Properties predicted by machine learning for real and hypothetical materials (not simulated directly):

Formula, Functional, Remark, Band offset VBM(film) − VBM(substrate) [eV]
hexagonal MoTe₂(0001)/B₆As(10-11) heterostructure, ML-r2SCAN+rVV10 with HSE06 band edges, -, 1.72
Pn-3m Ag2O(110) on 4H SiC(10-10), ML-r2SCAN+rVV10 with HSE06 band edges, -, 0.22
AlN(10-10)/BiO₂(100) heterostructure, ML-r2SCAN+rVV10 with HSE06 band edges, -, 0.42
AlTaO₄(001)/Ba₃GeO(010) heterostructure, ML-r2SCAN+rVV10 with HSE06 band edges, -, -4.71
BeO(10-10)/ZrSe₂(0001) heterostructure, ML-r2SCAN+rVV10 with HSE06 band edges, -, -2.41
CaS(100)/cubic HfO₂(110) heterostructure, ML-r2SCAN+rVV10 with HSE06 band edges, -, 1.53
"RbHoS₂(10-11)/InVO₄(010) heterostructure, fit 2", ML-r2SCAN+rVV10 with HSE06 band edges, 4f levels left out, 2.58
P-3m1 La2O3(01-11) on Fd-3m C(100), ML-r2SCAN+rVV10 with HSE06 band edges, -, -1.63